Surrogate-model predictions for known or invented materials.

[ML-r2SCAN+rVV10] ZrSnO4 (P2/c), (111) surface: VBM depth below vacuum = 7.19 eV